Surrogate-model predictions

ML-predicted r2SCAN+rVV10 run on P-6m2 InSe(0001) on Fm-3m Na2S(111) finished: ideal work of separation (W_sep) = 0.2 J m⁻²
ML-predicted r2SCAN+rVV10 run on NdN(100) (Fm-3m)/Gd3GaO6(110) (Cmc2_1) interface finished: ideal work of separation (W_sep) = 1.4 J m⁻²
ML-predicted r2SCAN+rVV10 run on I4/mmm In(110) on I4/m Nb5Te4(110) finished: ideal work of separation (W_sep) = 0.7 J m⁻²
ML-predicted r2SCAN+rVV10 run on TiAl(101) on SrMoO4(001) (scheelite structure) (remark: this method failed a lab check: a work of adhesion's change between two substrates) finished: separation work = 1.4 J m⁻²